Machine-learning estimates, not calculations

Q: What does surrogate HSE give for lithium on the silicon site adjacent to interstitial fluorine in low quartz (silicon dioxide) (remark: shallow levels aren't counted)?
A: The trap level Et − Ev (3-/4-) is 5.18 eV.